A fitted model's guesses for materials that may not exist.

[ML-DFT (r2SCAN)] PS2Te4Y7 (space group Pm): mean sound velocity vm = 3.1 km s⁻¹
[ML-DFT (r2SCAN)] La4OSb3 (space group P2/c): total DOS at the Fermi energy = 0.35 per eV per atom
[ML-r2SCAN+rVV10] P-3m1 Sb2Te(0001) on Fd-3m Ge(110): minimum atom–atom distance between film and substrate = 2.6 Å
[ML-DFT (r2SCAN)] Gd2MgTiO6 (space group P21/c): Debye temperature θD from the average phonon frequency = 660 K
[ML-r2SCAN+rVV10] hexagonal V2GaC(0001) grown on tetragonal Ta2Se(001): ΔΦ (V2GaC relative to Ta2Se) = 1.2 eV
[ML-DFT (r2SCAN)] B3CoHf3 (space group Cmcm): mean interband ε″ (800–2500 nm) = 33
[ML-r2SCAN with spin–orbit coupling] Cl8Ga3K (space group C2/m): spin-splitting parameter α of the conduction band = 0.000 eV Å
[ML-r2SCAN with HSE06's shift] amorphous Al2O3-TiO2 (molar ratio 49.3:50.7) (remark: a learned potential made the glass; this method failed a lab check): refractive index (633 nm) = 1.95
[ML-DFT (r2SCAN)] Cr4CuS8Sc (space group F-43m): predicted band gap volume deformation potential = 0.8 eV
[ML-DFT (r2SCAN)] Ti4CuGe3 (space group I4/mcm): maximum plasma energy ħω_p = 2.8 eV
[ML-DFT (r2SCAN)] In5Mn2Zr4 (space group P2/m): smallest intraband plasma frequency = 2.0 eV
[ML-r2SCAN+rVV10 with HSE06 band edges] BInSb2 (space group P-4m2), Mg replacing In (Mg_In), in the growth that favours it most (remark: further charges may be stable): formation energy at the VBM for charge state 0 = 0.6 eV